Properties predicted by machine learning for possibly hypothetical materials (not calculations)

ML-r²SCAN run on alpha-silver orthovanadate, (110) facet finished: ionization energy = 5.64 eV
ML-r2SCAN+rVV10 run on rhombohedral PuAgP₂Se₆ [R-3], (0001) facet finished: ionization energy = 5.60 eV
ML-r²SCAN run on tetragonal Sr₇I₂F₁₂ [I4/mmm], (111) facet finished: ionization energy = 5.62 eV
ML-r2SCAN+rVV10 run on RbMg4BiAs4 [P2/m], (11-1) surface finished: ionization energy = 3.92 eV
ML-r2SCAN+U+rVV10 run on MnSnVO6 [Pca21], (010) surface finished: ionization energy = 7.05 eV
ML-r²SCAN run on Y8MnFe4Sc2GaO24 [Cc], (111) surface finished: ionization energy = 4.73 eV
ML-r2SCAN+rVV10 run on Ga7BSe20 [Cm], (001) surface finished: ionization energy = 5.44 eV
ML-r2SCAN+D4 run on rhombohedral sodium hexafluoroplatinate (Na₂PtF₆) [R-3], (0001) facet finished: ionization energy = 7.59 eV
ML-r²SCAN run on Li2CuGa3Sn6N12 [Pc], (010) surface finished: ionization energy = 4.79 eV
ML-r2SCAN+rVV10 run on LaGeBO5 [P31], (10-10) surface finished: ionization energy = 7.09 eV
ML-r2SCAN+rVV10 run on orthorhombic CsCuThTe₃ [Cmcm], (010) facet finished: ionization energy = 2.63 eV
ML-r2SCAN+rVV10 run on monoclinic C₃H₃CuN₂ [P2₁/c], (100) facet finished: ionization energy = 4.28 eV
ML-r2SCAN+rVV10 run on TiSnSe4 [Cmc21], (010) surface finished: ionization energy = 5.28 eV
ML-r²SCAN run on Pb4Sn2Sb2O13 [C2221], (110) surface finished: ionization energy = 5.68 eV
ML-r²SCAN run on Sc2S3 [Pnma], (100) surface finished: ionization energy = 6.46 eV
ML-r2SCAN+rVV10 run on trigonal Rb₃Tl₃InSb₂Br₇Cl₆ [P3m1], (10-12) facet finished: ionization energy = 5.66 eV
ML-r2SCAN+rVV10 run on trigonal rubidium fluorosilicate (Rb₂SiF₆) [P-3m1], (0001) facet finished: ionization energy = 7.86 eV
ML-r2SCAN+rVV10 run on Mg3GeO [Pnma], (100) surface finished: ionization energy = 2.82 eV
ML-r2SCAN+rVV10 run on trigonal CsNi₂S₃ [P-3m1], (10-14) facet finished: ionization energy = 4.18 eV
ML-r2SCAN+rVV10 run on tetragonal yttrium oxysulphide (Y₂O₂S) [I4/mmm], (112) facet finished: ionization energy = 4.68 eV
ML-r²SCAN run on orthorhombic BaGd₂CaO₅ [Pnma], (001) facet finished: ionization energy = 4.43 eV
ML-r²SCAN run on K2ZnSnTe4 [Fdd2], (100) surface finished: ionization energy = 5.36 eV
ML-r²SCAN run on rhombohedral Ba₃Bi(BO₃)₃ [R-3], (02-21) facet finished: ionization energy = 4.72 eV
ML-r²SCAN run on rhombohedral MgGaAsS [R3m], (21-31) facet finished: ionization energy = 5.23 eV